# Values estimated by a neural network for real and hypothetical materials

ML-HSE06 predicts that ScLa3Po6 [Pnnm] has a ΔEf of -1.5 eV atom⁻¹.